# Properties predicted by machine learning

Task: estimate the ML-DFT (r2SCAN) result for Y2Ga3Al2 [Cmcm].
Answer: plasma frequency 3.40 eV